Estimated by a model fitted to DFT

At the ML-estimated HSE06 hybrid DFT level, the Si_Hf-Liᵢ associate in monoclinic hafnium oxide shows an association energy (> 0 is attractive) for Si_Hf²⁻ + Liᵢ¹⁺ -> (Si_Hf–Liᵢ)¹⁻ of 1.45 eV.
According to ML-HSE06 hybrid DFT, the Ge_Hf-Se_O associate in ordered Hf₀.₅Zr₀.₅O₂ (Pc) (chemically ordered alloy) has an association energy (> 0 is attractive) for Ge_Hf⁰ + Se_O⁰ -> (Ge_Hf–Se_O)⁰ of 1.27 eV.
According to ML-HSE06 hybrid DFT, the V_Zn-Kᵢ associate in wurtzite zinc oxide (P6₃mc) has an association energy (> 0 is attractive) for V_Zn⁰ + Kᵢ¹⁺ -> (V_Zn–Kᵢ)¹⁺ of 1.27 eV.
At the ML-HSE06 hybrid DFT level, the Al_Ti-Li_Ti associate in anatase titanium dioxide shows an association energy (> 0 is attractive) for Al_Ti¹⁻ + Li_Ti¹⁻ -> (Al_Ti–Li_Ti)²⁻ of 0.35 eV.
At the surrogate HSE06 hybrid DFT level, the P_Ga-Beᵢ associate in wurtzite gallium nitride shows an association energy (> 0 is attractive) for P_Ga⁰ + Beᵢ²⁺ + 2 e⁻ -> (P_Ga–Beᵢ)⁰ of 1.6 eV.
According to ML-predicted HSE06 hybrid DFT, interstitial C next to interstitial K in cubic BAs (F-43m) has an association energy (> 0 is attractive) for Cᵢ⁰ + Kᵢ¹⁺ -> (Cᵢ–Kᵢ)¹⁺ of 0.59 eV.
At the ML-estimated HSE06 hybrid DFT level, Ni on Al's site next to interstitial Co in alpha-Al2O3 (R-3c) shows an association energy (> 0 is attractive) for Ni_Al²⁻ + Coᵢ⁰ -> (Ni_Al–Coᵢ)²⁻ of 1.74 eV.
At the ML-estimated HSE06 hybrid DFT level, the Lu_Ga-V_Ga associate in 3C-gallium phosphide shows an association energy (> 0 is attractive) for Lu_Ga⁰ + V_Ga¹⁻ -> (Lu_Ga–V_Ga)¹⁻ of 0.45 eV.
At the surrogate HSE06 hybrid DFT level, the Be_Al-Zn_Al associate in cubic aluminum arsenide shows an association energy (> 0 is attractive) for Be_Al¹⁻ + Zn_Al¹⁻ -> (Be_Al–Zn_Al)²⁻ of -0.37 eV.
At the ML-predicted HSE06 hybrid DFT level, the Be_C-Hᵢ associate in beta-silicon carbide shows an association energy (> 0 is attractive) for neutral pair from neutral constituents of 3.45 eV.
According to ML-estimated HSE06 hybrid DFT, the Be_Si-Be_Si associate in alpha-quartz silica has an association energy (> 0 is attractive) for Fermi level at the valence band maximum of 1.92 eV.
According to ML-HSE06 hybrid DFT, the C_B-Clᵢ associate in h-boron nitride (P6₃/mmc) has an association energy (> 0 is attractive) for neutral pair from neutral constituents of 2.55 eV.
At the surrogate HSE06 hybrid DFT level, the In_Al-Sn_Al associate in wurtzite aluminum nitride (P6₃mc) shows an association energy (> 0 is attractive) for neutral pair from neutral constituents of 0.03 eV.
At the ML-HSE06 hybrid DFT level, a defect pair of substitutional gallium and an interstitial vanadium atom in diamond cubic silicon (Fd3̄m) shows an association energy (> 0 is attractive) for Ga_Si¹⁻ + vanadiumᵢ¹⁺ -> (Ga_Si–vanadiumᵢ)⁰ of 0.66 eV.
According to estimated HSE06 hybrid DFT, the Ag_Cd-Y_Cd associate in zincblende cadmium telluride has an association energy (> 0 is attractive) for neutral pair from neutral constituents of 1.65 eV.
At the estimated HSE06 hybrid DFT level, the Ca_Ga-Se_O associate in β-gallium oxide shows an association energy (> 0 is attractive) for Ca_Ga¹⁻ + Se_O²⁺ -> (Ca_Ga–Se_O)¹⁺ of 1.02 eV.
At the surrogate HSE06 hybrid DFT level, the Mg_In-Nb_In associate in zincblende indium phosphide shows an association energy (> 0 is attractive) for Mg_In¹⁻ + Nb_In¹⁺ -> (Mg_In–Nb_In)⁰ of 0.31 eV.
According to surrogate HSE06 hybrid DFT, the Fᵢ-Oᵢ associate in c-indium oxide has an association energy (> 0 is attractive) for Fᵢ⁰ + Oᵢ¹⁺ -> (Fᵢ–Oᵢ)¹⁺ of 0.77 eV.
According to estimated HSE06 hybrid DFT, a defect pair of substitutional nitrogen and an interstitial vanadium atom in α-germanium has an association energy (> 0 is attractive) for N_Ge¹⁻ + vanadiumᵢ¹⁺ -> (N_Ge–vanadiumᵢ)⁰ of 1.85 eV.
According to estimated HSE06 hybrid DFT, interstitial F next to interstitial K in 2H-MoS2 (P63/mmc) has an association energy (> 0 is attractive) for neutral pair from neutral constituents of 2.02 eV.
According to estimated HSE06 hybrid DFT, Se on O's site next to a vacancy of O in MgO (Fm-3m) has an association energy (> 0 is attractive) for Se_O²⁺ + V_O²⁺ -> (Se_O–V_O)⁴⁺ of -0.61 eV.
According to estimated HSE06 hybrid DFT, F on O's site next to interstitial N in rutile SnO2 (P42/mnm) has an association energy (> 0 is attractive) for Fermi level at the valence band maximum of -0.89 eV.
According to estimated HSE06 hybrid DFT, the Ga_C-Cᵢ associate in diamond (carbon) has an association energy (> 0 is attractive) for Ga_C¹⁺ + Cᵢ¹⁺ + h⁺ -> (Ga_C–Cᵢ)³⁺ of 4.37 eV.
According to ML-HSE06 hybrid DFT, the Fe_Zr-Nb_Zr associate in monoclinic zirconia (P2₁/c) has an association energy (> 0 is attractive) for Fe_Zr¹⁻ + Nb_Zr¹⁺ -> (Fe_Zr–Nb_Zr)⁰ of 0.26 eV.